Rough figures, taken from calculations and perturbed at random

compound, space group, system, functional, binding energy (isolated defects minus complex) for (C_{O}-Mg_{Hf})^-1 from C_{O}^+1 + Mg_{Hf}^-2 [eV]
HfO2, Pca21, C on O's site next to Mg on Hf's site, approximate HSE06, 1.41